Surrogate-model predictions

[ML-estimated r2SCAN+rVV10] divanadium carbide (010)/niobium(110): W_sep = 4.97 J m⁻²
[ML-estimated r2SCAN+rVV10] zinc gallate (110)/germanium monosulfide (001): W_sep = 0.71 J m⁻²
[ML-estimated r2SCAN+rVV10] Cmcm ScSi(010) on Fm-3m Pd(100): W_sep = 4 J m⁻²
[ML-estimated r2SCAN+rVV10] technetium(0001)/germanium(100) (remark: this method failed a lab check: work of separation): W_sep = 2.78 J m⁻²
[ML-estimated r2SCAN+rVV10] indium(001)/diyttrium carbide (0001): W_sep = 2.19 J m⁻²
[ML-estimated r2SCAN+rVV10] Fd-3m Ti2C(100) on Cmcm ZrSi(010): W_sep = 2.89 J m⁻²
[ML-estimated r2SCAN+rVV10] zinc(0001) on B-type pentoxide-type niobium pentoxide (111) (remark: this method failed a lab check: a work of adhesion's change between two substrates): W_sep = 0.47 J m⁻²
[ML-estimated r2SCAN+rVV10] zinc(0001)/NbBO₄(110) (remark: this method failed a lab check: work of separation): W_sep = 0.55 J m⁻²
[ML-estimated r2SCAN+rVV10] Ba₂Nb₅O₉(001)/AgIn₅Se₈(001) (remark: this method failed a lab check: work of separation): W_sep = 1.04 J m⁻²
[ML-estimated r2SCAN+rVV10] lead(111) on molybdite-type molybdenum trioxide (100) (remark: this method failed a lab check: a work of adhesion's change between two substrates): W_sep = 0.67 J m⁻²
[ML-estimated r2SCAN+rVV10] Cmcm YGe(001) on P4/nmm LaCuOS(001) (remark: this method failed a lab check: work of separation): W_sep = 2.22 J m⁻²
[ML-estimated r2SCAN+rVV10] niobium-germanium(111)/Bi₂Te₂S(0001) (remark: this method failed a lab check: work of separation): W_sep = 1.99 J m⁻²